A fitted model's guesses

We ran ML-r²SCAN on Zr6FeAl2 on BP(001) and found that its interfacial energy per unit area (γ_int) is 0.4 J m⁻².